# Neural-network predictions for materials that may not exist (not first-principles results)

With ML-r2SCAN and PBEsol+U, we obtain for Al1 Ga1 Se8 Ti3 in R3m, #160 an electronic contribution to the dielectric constant of 12.